At the ML-r²SCAN with HSE06 band edges level, Ti replacing Si in BaSi7N10 [Pc, no. 7] (in the growth that favours it most) (remark: further charges may be stable) shows a ΔHf (EF = E_VBM + Eg/2) of 1.23 eV.
At the ML-r²SCAN+rVV10 level, Ba8Ti2Ga3Te3Se6 [C2, no. 5] shows a formation energy of -1.71 eV atom⁻¹.
At the ML-HSE06 level, In2GeS [I-42d, no. 122] shows a formation energy of -0.30 eV atom⁻¹.
At the ML-r2SCAN level, the (110) Be4GaAsSe4 surface [Cmc2_1, no. 36] shows a γ_surf of 0.50 J/m^2.
At the ML-r2SCAN level, Cd2(NO4)(OH) [Pnnm] shows a me* of 0.62 m_0.
According to ML-r²SCAN+U on a learned potential's paths, Ni diffusing interstitially in NiPt2O4 [I4_1/a, no. 88] (ion charge: 2, path: the easiest) has a diffusion energy barrier of 0.67 eV.
At the ML-HSE06 level, Cr2SiO4 [Fddd] shows an estimated band gap of 4.01 eV.
At the ML-PBEsol level, the (111) TaAlGe surface [P4/nmm, no. 129] shows a WF of 4.41 eV.
At the ML-HSE06 level, an O vacancy in Cu2ZnTiO4 [C2/m, no. 12] (remark: further charges may be stable) shows a (0/−1) thermodynamic transition level above the valence band edge of 1.79 eV.
According to ML-rev-vdW-DF2, Sc8ICl14 [C2/m] has an estimated band gap of 0.03 eV.
According to ML-r2SCAN, glassy lanthanum niobium bismuth oxide (La0.55Nb0.35Bi0.1O1.85) (remark: a learned potential made the glass) has a static relative permittivity of 23.8.
According to ML-r2SCAN, Li7N2I [R3m] has a me* of 0.37 m_0.
According to ML-r²SCAN+rVV10, the (110) MgCdTe2 surface [Pmn2_1, no. 31] (from the bulk band edges) has an ionization potential (IP) of 5.83 eV.
At the ML-r²SCAN+rVV10 level, SrZnGeSe4 [Ama2, no. 40] (remark: without LO-TO splitting) shows a highest Γ-point phonon frequency of 300 cm^-1.
At the ML-r²SCAN+rVV10 level, Mn2Au2Te [Cmcm, no. 63] shows a formation energy of -0.27 eV atom⁻¹.
According to ML-r2SCAN, Hf4Mg8TaNi2Ag [P-3m1] has a resistivity ρ at 300 K of 49 micro-ohm cm.